Estimated by a model fitted to DFT

A defect pair of a substitutional Li impurity at the Ge site and a substitutional Sr impurity at the Ge site in rutile germanium(IV) oxide was studied in estimated HSE06 hybrid DFT, where its association energy (energy cost of separating the pair) for n-type limit, E<sub>F</sub> = E<sub>c</sub> equals -1.83 eV.